Crystal	Symmetry	Case	Functional	Remark	Result
(102) tetragonal Hf2IrAg surface	P4/mmm, #123	-	ML-RPBE	-	RPBE-calculated nitrogen adsorption energy ΔE_N* -2.0 eV
amorphous Si84Fe6P5Y5 oxide	-	-	ML-r2SCAN+rVV10	a learned potential made the glass	gravimetric density 2.5 g/cm^3
ZrVHgPb	P-3m1	(0001) surface	ML-DFT (r2SCAN)	-	work function 4.4 eV
DyIn2Si2	I4/mmm	-	ML-DFT (r2SCAN)	-	electrical resistivity at 300 K 24 μΩ-cm
triclinic Ga2B	P-1, #2	-	ML-DFT (r2SCAN)	-	shear modulus 36 GPa
orthorhombic La3TaO7	Cmcm, #63	vanadium substitutional on Ta	an ML model of the study of a defect (r2SCAN, against HSE06's band edges)	further charges may be stable	defect formation energy at mid-gap under the most favorable growth conditions 0.7 eV
layered perovskite Ca3Ti2O7 (100) deposited on trigonal SiO2 (10-10)	-	-	ML-r2SCAN+rVV10 with HSE06 band edges	-	VBO (Ca3Ti2O7 − SiO2) 1.0 eV
tetragonal MgZnTe2	I-42d, #122	Te self-interstitial	ML-r2SCAN+rVV10 with HSE06 band edges	further charges may be stable	acceptor ionization energy (0/−) 2.1 eV
amorphous aluminum-selenium (12 at.% Al and 88 at.% Se)	-	-	ML-r2SCAN+rVV10	a learned potential made the glass	formation energy E_f -0.1 eV atom⁻¹
Gd15YTiSi10C3	Cm	(111) surface	an ML model of the study of adsorption in HSE06+D4 (starting from r2SCAN's structures)	-	E_ads(H) from HSE06+D4 -1.2 eV
amorphous Ge91In9 oxide	-	-	ML-r2SCAN+rVV10	a learned potential made the glass	gravimetric density 3.9 g/cm^3
rhombohedral Fr2Bi2Se3SO16	R-3, #148	-	ML-DFT (r2SCAN)	-	effective mass of holes 8 m0